Approximate values from a learned model (not simulated directly):

According to ML-r2SCAN+rVV10 shifted to the HSE06 gap, C9H14Cl2OTi (P2_1) has an ideal solar cell efficiency for a 0.5 μm thick absorber with direct absorption only of 0.3 %.
According to ML-r2SCAN shifted to the HSE06 gap, Ni7PdS16 (R-3) has an ideal solar cell efficiency for a 0.5 μm thick absorber with direct absorption only of 21.4 %.
According to ML-r2SCAN+rVV10 shifted to the HSE06 gap, H21C9N7O12 (P2/c) has an ideal solar cell efficiency for a 0.5 μm thick absorber with direct absorption only of 0.0 %.
At the ML-r2SCAN+U shifted to the HSE06 gap level, Li3V(SiO4)2 (P-1) shows an ideal solar cell efficiency for a 0.5 μm thick absorber with direct absorption only of 0.1 %.